Rough figures, taken from calculations and perturbed at random.

Our approximate r2SCAN+rVV10 with HSE06 band edges estimate of the barrier height for holes going from HfS2 to SnO for the tin monoxide/hafnium disulfide vdW heterojunction (remark: this method failed a lab check: barrier for holes) is about -0.7 eV.
For the antimony telluride/zirconium triselenide vdW heterojunction (remark: this method failed a lab check: barrier for holes), the barrier height for holes going from ZrSe3 to Sb2Te3 expected from approximate r2SCAN+rVV10 with HSE06 band edges is about -0.6 eV.
With the approximate r2SCAN+rVV10 with HSE06 band edges functional, the barrier height for holes going from In2Se3-oct to BiI3 for BiI3 on In2Se3-oct (remark: this method failed a lab check: barrier for holes) works out to 0.4 eV.
The entry for the PtTeS/PtSeTe vdW heterojunction (remark: unreliable, as it has next to no gap; this method failed a lab check: barrier for holes) records the approximate r2SCAN+rVV10 with HSE06 band edges barrier height for holes going from PtSeTe to PtTeS as about 1.03 eV.
What does approximate r2SCAN+rVV10 with HSE06 band edges give for the barrier height for holes going from MoTe2 to BiOBr of BiOBr on MoTe2 (remark: this method failed a lab check: barrier for holes)? about 2.8 eV.
This section concerns the Mo0.5W0.5S2/HfSeS vdW heterojunction (remark: this method failed a lab check: barrier for holes), whose barrier height for holes going from HfSeS to Mo0.5W0.5S2 in approximate r2SCAN+rVV10 with HSE06 band edges is about -0.4 eV.
Density functional theory with approximate r2SCAN+rVV10 with HSE06 band edges puts the barrier height for holes going from MoSSe to HgI2 for the mercuric iodide/MoSSe vdW heterojunction (remark: this method failed a lab check: barrier for holes) at about 1.02 eV.
According to approximate r2SCAN+rVV10 with HSE06 band edges, the barrier height for holes going from Mo0.5W0.5S2 to PtSSe for the PtSSe/Mo0.5W0.5S2 vdW heterojunction (remark: this method failed a lab check: barrier for holes) equals about 0.40 eV.
With exchange and correlation described by approximate r2SCAN+rVV10 with HSE06 band edges, the barrier height for holes going from GaS to MoSeTe for MoSeTe on GaS (remark: this method failed a lab check: barrier for holes) is -1.91 eV.
In approximate r2SCAN+rVV10 with HSE06 band edges, the barrier height for holes going from TeO2 to HfNCl associated with HfNCl on TeO2 (remark: this method failed a lab check: barrier for holes) is about 0.29 eV.
With the approximate r2SCAN+rVV10 with HSE06 band edges functional, the barrier height for holes going from MgBr2 to BN for the boron nitride/magnesium bromide vdW heterojunction (remark: this method failed a lab check: barrier for holes) works out to about -1.64 eV.
Question: For the gallium(II) sulfide/antimony telluride vdW heterojunction (remark: this method failed a lab check: barrier for holes), what is the barrier height for holes going from Sb2Te3 to GaS in approximate r2SCAN+rVV10 with HSE06 band edges? Answer: 1.43 eV.
For the MoSTe/WSi2N4 vdW heterojunction (remark: this method failed a lab check: barrier for holes), the barrier height for holes going from WSi2N4 to MoSTe expected from approximate r2SCAN+rVV10 with HSE06 band edges is about -0.59 eV.
Result for the tungsten sulfoselenide/tungsten disulfide vdW heterojunction (remark: this method failed a lab check: barrier for holes), approximate r2SCAN+rVV10 with HSE06 band edges level, barrier height for holes going from WS2 to WSeS: about 0.0 eV.
Property: barrier height for holes going from WSTe to PtTeS; system: PtTeS on WSTe (remark: unreliable, as it has next to no gap; this method failed a lab check: barrier for holes); approximate r2SCAN+rVV10 with HSE06 band edges value: about 1.24 eV.
According to approximate r2SCAN+rVV10 with HSE06 band edges, the barrier height for holes going from HfS3 to In2Se3-tet for the In2Se3-tet/hafnium trisulfide vdW heterojunction (remark: this method failed a lab check: barrier for holes) equals about -0.81 eV.
Density functional theory with approximate r2SCAN+rVV10 with HSE06 band edges puts the barrier height for holes going from HfNBr to PbI2 for PbI2 on HfNBr (remark: this method failed a lab check: barrier for holes) at -0.2 eV.
Approximate r2SCAN+rVV10 with HSE06 band edges barrier height for holes going from GaSe to phosphorene for the phosphorene/gallium selenide vdW heterojunction (remark: this method failed a lab check: barrier for holes): -0.7 eV.
